Machine-learning estimates, not calculations

We ran ML-estimated HSE06 on Sn substituting for Hf next to interstitial N in monoclinic HfO2 and found that its energy lowering upon pairing, Sn_Hf(-2) + N_i(-3) → Sn_Hf–N_i(-5) is -0.76 eV.